Estimates for ideal, clean interfaces

orthorhombic NiSi(001)/cubic Nb(100)
functional: surrogate r2SCAN+rVV10
work of separation: 4.4 J/m²

cubic InTe(100)/TiO2(101) (P42/mnm)
functional: surrogate r2SCAN+rVV10
remark: this method failed a lab check: work of separation
work of separation: 0.7 J/m²

cubic Ta(111)/hexagonal Pd2Ge(10-10)
functional: surrogate r2SCAN+rVV10
work of separation: 4.4 J/m²

cubic TiTc(110)/hexagonal Sr(10-11)
functional: surrogate r2SCAN+rVV10
work of separation: 1.8 J/m²

Cmcm HfGe2(010) on Pm-3m MgPd(111)
functional: surrogate r2SCAN+rVV10
work of separation: 2.8 J/m²

Fm-3m Ag(100) on Fm-3m NaCl(110)
functional: surrogate r2SCAN+rVV10
remark: this method failed a lab check: work of separation
work of separation: 0.5 J/m²

hexagonal MnSb(10-11)/orthorhombic Mo2C(101)
functional: surrogate r2SCAN+rVV10
work of separation: 3.3 J/m²

hexagonal Pm(0001)/orthorhombic Ru2Si(001)
functional: surrogate r2SCAN+rVV10
work of separation: 3.7 J/m²

P63/mmc TaS2(0001) on Fmmm Rb2P3(001)
functional: surrogate r2SCAN+rVV10
remark: this method failed a lab check: work of separation
work of separation: 0.6 J/m²

Al(001) on a NaTaO3(010) substrate
functional: surrogate r2SCAN+rVV10
remark: this method failed a lab check: a work of adhesion's change between two substrates
work of separation: 0.6 J/m²

hexagonal Ti2AlC(0001)/cubic GaAs(110)
functional: surrogate r2SCAN+rVV10
remark: this method failed a lab check: work of separation
work of separation: 3 J/m²

cubic NiAl(110)/cubic Au(111)
functional: surrogate r2SCAN+rVV10
work of separation: 2.8 J/m²

cubic HfMo2(110)/cubic LiZn(110)
functional: surrogate r2SCAN+rVV10
work of separation: 2.9 J/m²

hexagonal ZrB2(0001)/cubic LaRu2(100)
functional: surrogate r2SCAN+rVV10
work of separation: 5 J/m²

tetragonal MoSi2(101)/cubic LiTl(100)
functional: surrogate r2SCAN+rVV10
work of separation: 1.9 J/m²

hexagonal NbN(10-11)/cubic ScSe(100)
functional: surrogate r2SCAN+rVV10
work of separation: 2.5 J/m²

tetragonal Ba2SnO4(001)/cubic RbAu(110)
functional: surrogate r2SCAN+rVV10
work of separation: 0.4 J/m²

hexagonal WC(11-20)/cubic YNi2(110)
functional: surrogate r2SCAN+rVV10
work of separation: 4.4 J/m²

Pd(111) on a SnO2-ended BaSnO3(001) substrate
functional: surrogate r2SCAN+rVV10
remark: this method failed a lab check: a work of adhesion's change between two substrates
work of separation: 1.9 J/m²

Y(0001) on a Ti-ended Ti2AlC(0001) substrate
functional: surrogate r2SCAN+rVV10
remark: this method has passed no lab check, and failed one on pairs that react
work of separation: 3.1 J/m²

hexagonal Sc2O2S(0001)/orthorhombic OsAs2(010)
functional: surrogate r2SCAN+rVV10
work of separation: 0.4 J/m²

Ru(0001) on a N-ended Ta2N(0001) substrate
functional: surrogate r2SCAN+rVV10
remark: this method has passed no lab check, and failed one on pairs that react
work of separation: 2.9 J/m²

cubic Cu(111)/rhombohedral LiPb(11-20)
functional: surrogate r2SCAN+rVV10
work of separation: 1.8 J/m²

tetragonal TmOI(001)/orthorhombic Ba3GeO(010)
functional: surrogate r2SCAN+rVV10
work of separation: 0.8 J/m²